Calculated results with some random noise added

approximate HSE06 hybrid DFT gives C on Si's site next to Ga on Si's site in α-quartz SiO2 (P3221) an E<sub>bind</sub> (neutral pair from neutral constituents, energy released on pairing) of 1.04 eV.

approximate HSE06 hybrid DFT predicts that the complex formed by C substituting for Ga and Sn substituting for Ga (C<sub>Ga</sub>–Sn<sub>Ga</sub>) in wurtzite gallium nitride has an E<sub>bind</sub> (n-type limit, E<sub>F</sub> = E<sub>c</sub>, energy released on pairing) of 1.53 eV.

approximate HSE06 hybrid DFT gives the complex formed by C substituting for S and a H interstitial (C<sub>S</sub>–H<sub>i</sub>) in molybdenite (molybdenum disulfide) (#194) an E<sub>bind</sub> (E<sub>F</sub> = E<sub>v</sub> + E<sub>g</sub>/2, energy released on pairing) of 3.08 eV.

approximate HSE06 hybrid DFT gives the complex formed by a substitutional As impurity and a substitutional Sn impurity (As<sub>Ge</sub>–Sn<sub>Ge</sub>) in diamond-cubic germanium an E<sub>bind</sub> (As<sub>Ge</sub><sup>•</sup> + Sn<sub>Ge</sub><sup>×</sup> → (As<sub>Ge</sub>–Sn<sub>Ge</sub>)<sup>•</sup>, energy released on pairing) of 0.27 eV.

approximate HSE06 hybrid DFT gives the complex formed by Ca substituting for Ga and F substituting for O (Ca<sub>Ga</sub>–F<sub>O</sub>) in monoclinic gallium oxide an E<sub>bind</sub> (Ca<sub>Ga</sub>′ + F<sub>O</sub><sup>•</sup> → (Ca<sub>Ga</sub>–F<sub>O</sub>)<sup>×</sup>, energy released on pairing) of 0.69 eV.

approximate HSE06 hybrid DFT predicts that Si on In's site next to a vacancy of In in zinc-blende InP (F-43m) (remark: Si_In–v_In(+1) can rearrange into a lower defect; the host may rearrange around Si_In–v_In(+1); Si_In–v_In can rearrange into a lower defect; v_In(0) can rearrange into a lower defect; the host may rearrange around v_In(0); v_In can rearrange into a lower defect) has an E<sub>bind</sub> (Si<sub>In</sub><sup>•</sup> + V<sub>In</sub><sup>×</sup> → (Si<sub>In</sub>–V<sub>In</sub>)<sup>•</sup>, energy released on pairing) of 0.29 eV.

approximate HSE06 hybrid DFT predicts that the complex formed by S substituting for O and W substituting for Hf (S<sub>O</sub>–W<sub>Hf</sub>) in monoclinic hafnium oxide (remark: a level of S_O–W_Hf may be missing) has an E<sub>bind</sub> (S<sub>O</sub><sup>×</sup> + W<sub>Hf</sub><sup>•</sup> → (S<sub>O</sub>–W<sub>Hf</sub>)<sup>•</sup>, energy released on pairing) of 0.2 eV.

approximate HSE06 hybrid DFT predicts that C on Si's site next to Sb on Si's site in diamond cubic Si (Fd-3m) has an E<sub>bind</sub> (neutral pair from neutral constituents, energy released on pairing) of -0.34 eV.